Machine-learning estimates, not calculations

cubic VN(100) on tetragonal NdOCl(001) by surrogate r²SCAN+rVV10 (remark: this method failed a lab check: work of separation) → ideal work of separation 0.46 J/m²
I4/mmm In(110) on Cccm SrGa2Te4(010) by surrogate r²SCAN+rVV10 (remark: this method failed a lab check: work of separation) → ideal work of separation 0.45 J/m²
GaSe(0001) (P6₃/mmc) on rhombohedral TeO₃(0001) by surrogate r²SCAN+rVV10 → ideal work of separation 0.61 J/m²
Pm-3m Ti3InN(111) on P-3m1 CaI2(0001) by surrogate r²SCAN+rVV10 (remark: this method failed a lab check: work of separation) → ideal work of separation 0.29 J/m²